Estimates, from a fitted model

Columns: ML-estimated electrical resistivity [μΩ cm]; ML-estimated Debye characteristic temperature [K]
FeBe0.8Al1.2 = 78 587
Y0.65Er0.35 = 91 208
ErCo2B2Si = 59 501
CeSiO = 183 367
Ce2V2CrP8 = 221 420
Ir0.6F0.4 = 34.0 258
Zr2NO = 45.0 481
CrLaOP = 1448 307
CoSi4Pd18 = 33.9 290
SrCo1.98Ni0.02Al9 = 15.6 467
NdIn2Fe2 = 108 241
Ta3Hg2 = 54 233
Ti12AlMoC6N2 = 64 664
Ag3Sn4 = 25.3 174
Ca3Co4Si4 = 84 426
ZrW2B2C = 47.3 538
GaNiIr2 = 34.4 293
La3Si11Pt23 = 80 259
CsOs2Se2 = 196 151
LaCoCF (space group P4/nmm) = 144 384
EuFe2Al9 = 95 445
Mn1.59Fe1.41Ge0.5P0.5 = 250 434
LaLuSi = 145 242
ScFePO = 356 471
Zn11Co2Pb = 31.4 287
LiSiPt = 34.8 281
GdRuSn (space group Pnma) = 131 250
MnCuP0.6As0.4 = 181 309
Al0.96Sn0.04Ce = 143 244
La7Cu3 = 149 160
Na2GaPt = 21.5 212
Ga2Ta3 = 49.5 326